ZnNiGaO4 (C2/c)
functional: ML-r²SCAN+U
remark: without LO-TO splitting
highest-frequency Γ mode without LO–TO splitting: 684 cm⁻¹

LaPtNbO6 (P312)
functional: ML-r²SCAN
formation energy: -2.45 eV per atom

TiIr/GaAs(001) stack
functional: ML-r²SCAN
interface energy per unit area: 0.82 J/m^2

Tb6PdSe5 (C2/m)
functional: ML-r²SCAN+rVV10
shear modulus: 43.5 GPa

LaPd3/β-Ga2O3(001) stack
functional: ML-r²SCAN with HSE06 band edges
remark: this method failed a lab check
electron Schottky barrier: 0.13 eV

K3Tl2AcO6 (C2/m), (11-2) surface
functional: ML-r²SCAN
E_vac − E_VBM: 4.14 eV

melt-quenched amorphous 91.7SiO2·4.2Ta2O5·4.2TiO2
functional: ML-r²SCAN
remark: a learned potential made the glass
formation energy per atom: -2.93 eV per atom

NiSbO(PO4) (P21/c)
functional: ML-r²SCAN+U
estimated band gap Eg: 3.65 eV

Pm-3m BaSnO3(100) on P41212 SiO2(001)
functional: ML-r²SCAN+rVV10 with HSE06 band edges
valence-band offset (BaSnO3 minus SiO2): 1.51 eV

amorphous Si96B4 oxide
functional: ML-r²SCAN+rVV10
remark: a learned potential made the glass
modulus of elasticity in tension: 64 GPa

melt-quenched amorphous 90TeO2·10BaO
functional: ML-r²SCAN with HSE06's shift
remark: a learned potential made the glass; this method failed a lab check
estimated optical band gap (Tauc): 3.57 eV

Sm5Sc2Ge2AsP4 (I4/m)
functional: ML-r²SCAN
ωp: 2.35 eV

Be2TeS (I-42d), Li on Be's site
functional: ML-HSE
remark: further charges may be stable
acceptor ionization energy (0/−): 0.51 eV

InTe(100) on top of Cu2CdGeTe4(001)
functional: ML-r²SCAN+rVV10 with HSE06 band edges
remark: this method failed a lab check
electron Schottky barrier: 0.22 eV

AlVWO6 (P-31c)
functional: ML-r²SCAN+U
remark: without LO-TO splitting
highest-frequency Γ mode without LO–TO splitting: 835 cm⁻¹

amorphous Fe72B14Cr6Si8
functional: ML-r²SCAN
remark: a learned potential made the glass
density (d): 7.09 g/cm3

NaVWO6 (P-1)
functional: ML-r²SCAN+rVV10
estimated band gap Eg: 2.99 eV

AlAg3SnF8 (C2/m)
functional: ML-r²SCAN
total (electronic + ionic) dielectric constant: 16.2

GeSn (12.5% Sn)/InGaP (31.25% In) interface, pseudomorphic on GaAs(110)
functional: ML-HSE06+SOC
remark: this method failed a lab check
conduction-band offset (In0.3125Ga0.6875P minus Ge0.875Sn0.125): 0.44 eV

Ca4YIn5Cu4O16 (P-4m2)
functional: ML-HSE
estimated band gap Eg: 0.83 eV

Pb2Ti3O8 (C2/m), vacancy-mediated Pb self-diffusion, ion charge: 2, path: the easiest
functional: ML-HSE06 on a learned potential's paths
activation energy for migration: 0.98 eV

melt-quenched amorphous Hf0.68Al0.32O0.649N0.794
functional: ML-r²SCAN with HSE06's shift
remark: a learned potential made the glass; this method failed a lab check
estimated optical band gap (Tauc): 3.38 eV

Ca2Fe2TaN5 (P-421m), antisite Fe on the N sublattice
functional: ML-HSE
remark: further charges may be stable
E(+/0) - E_VBM: 1.16 eV

InBSb2(0 0 1) slab (C2)
functional: ML-r²SCAN
work function Φ: 4.48 eV